Machine-learning estimates, not calculations

At the surrogate HSE level, the cobalt–nitrogen complex (Co_i–N_O) in theta-Al2O3 (C2/m, monoclinic) (remark: shallow levels aren't counted) shows a double donor level (2+/+) above Ev of 1.38 eV. At the estimated HSE level, the lithium–silicon complex (Li_i–Si_O) in monoclinic HfO2 (P2_1/c, monoclinic) shows a pairing energy for neutral defects (isolated defects minus complex) of 2.75 eV.